Machine-learning estimates, not calculations

According to estimated HSE06, As on Al's site next to In on Al's site in α-Al2O3 has a binding energy (positive if they attract) (Fermi level at the conduction band's bottom) of -0.04 eV.
According to ML-estimated HSE06, the Zn-on-C substitution in the first coordination shell of a single Be interstitial in C (Fd-3m) has a binding energy (positive if they attract) (Fermi level at the valence band's top) of 1.57 eV.
At the ML-hybrid DFT (HSE06) level, a substitutional Ga impurity at the Si site complexed with a substitutional vanadium impurity at the Si site in 4H-SiC shows a binding energy (positive if they attract) (Ga_Si(-1) + vanadium_Si(+1) → Ga_Si–vanadium_Si(0)) of 0.61 eV.
According to ML-HSE06, C on O's site next to interstitial O in rutile TiO2 (P42/mnm) (remark: shallow levels aren't counted) has a thermodynamic -2/-4 level above the valence band of 2.99 eV.
According to surrogate HSE06, the Y_Ga-Ga_i pair in wurtzite GaN (remark: shallow levels aren't counted) has a ε(+3/+1) − E_V of 2.32 eV.
According to ML-HSE06, an O atom at an interstitial site beside La at a Hf site in monoclinic HfO2 (remark: shallow levels aren't counted) has a location of ε(+1/0) above the valence band edge of 1.22 eV.
According to ML-estimated HSE06, Hf on Mg's site next to interstitial O in MgO (Fm-3m) has a binding energy with pair and constituents neutral of 4.52 eV.
At the estimated HSE06 level, the H_i defect next to Nb occupying one Al site in 2H-AlN (remark: shallow levels aren't counted) shows a (+1/0) level measured from the valence band maximum of 3.76 eV.
According to ML-estimated r2SCAN, interstitially diffusing Hf in the +3 charge state in GaAs (zinc-blende) has a hopping barrier for long-range diffusion of 1.91 eV.
According to estimated r2SCAN, Sb substituting Cd and migrating via a Cd vacancy, q = +1 in zinc-blende CdTe has an activation energy for migration of 1.65 eV.
At the ML-HSE06 level, P substituting for N adjacent to P occupying one B site in h-BN shows a binding energy (positive if they attract) (P_B(-2) + P_N(0) → P_B–P_N(-2)) of 2.13 eV.
According to ML-HSE06, the C_i defect next to the Li_Mo substitutional defect in bulk 2H-MoS2 has a binding energy of the -1 complex of 3.28 eV.
According to ML-HSE06, one Si atom in place of a host O atom and the Se-on-O substitution on neighbouring sites in monoclinic ZrO2 has an energy gain upon Se_O(+2) + Si_O(+6) → Se_O–Si_O(+8) of -0.76 eV.
According to ML-HSE06, Mo at a Ga site paired with a Ga_i interstitial in β-Ga2O3 has a binding energy (positive if they attract) (between neutral defects) of 0.76 eV.
At the estimated HSE06 level, the Ga_i-Na_i pair in zinc-blende GaP shows a neutral binding energy of 1.06 eV.
According to ML-predicted HSE06, a complex of a Sb atom occupying a Zn site and interstitial H in wurtzite ZnO has a binding energy with pair and constituents neutral of 0.1 eV.
At the ML-estimated HSE06 level, a complex of interstitial Cu and a Ge atom at an interstitial site in diamond-cubic Ge (remark: shallow levels aren't counted) shows a thermodynamic +1/0 level above the valence band of 0.69 eV.
At the surrogate HSE06 level, F at an As site next to a Zn atom occupying a Ga site in CuAu-type InGaAs2 (an ordered alloy) shows a binding energy (positive if they attract) (between neutral defects) of 1.49 eV.
At the surrogate HSE06 level, a vacancy of N next to interstitial K in Si2N2O (Cmc21) shows an energy lowering upon pairing, v_N(-1) + K_i(0) → v_N–K_i(-1) of 3.1 eV.
According to ML-estimated HSE06, Ca at a Sn site paired with Mg in place of one Sn atom in rutile SnO2 has an association energy for Ca_Sn(-2) + Mg_Sn(-2) → Ca_Sn–Mg_Sn(-4) of -1.62 eV.
At the estimated HSE06 level, an interstitial Ni atom in the first coordination shell of the W-on-Cu substitution in Cu2O (Pn-3m) shows a binding energy (positive if they attract) (between neutral defects) of 0.41 eV.
According to estimated HSE06, interstitial Cr beside Ba in place of one Zr atom in HfZrO4 (Pc) (an ordered alloy) (remark: shallow levels aren't counted) has a -2/-3 level relative to the VBM of 5.19 eV.
According to surrogate HSE06, interstitial N next to interstitial Na in c-Si has a charge-neutral pair binding energy of 1.48 eV.
At the ML-predicted HSE06 level, the 1NN complex of the Mg_Be substitutional defect with Ge on the Be sublattice in wurtzite BeO (P63mc) shows a charge-conserving binding energy for Ge_Be(-2) + Mg_Be(0) → Ge_Be–Mg_Be(-2) of 0.67 eV.
According to ML-HSE06, a nearest-neighbor pair of substitutional Pt on the Si sublattice and B substituting for Si in zinc-blende SiGe (an ordered alloy) has an association energy for B_Si(-1) + Pt_Si(-1) → B_Si–Pt_Si(-2) of -0.17 eV.
At the surrogate r2SCAN level, the -2 state of vacancy-mediated Zr_Zn (V_Zn partner) in zinc-blende ZnTe shows a migration enthalpy of 1.52 eV.
At the ML-predicted HSE06 level, Si on W's site next to Ta on W's site in 2H-WS2 (P63/mmc) (remark: shallow levels aren't counted) shows a thermodynamic charge transition level (-1/-2) from the valence band of 0.81 eV.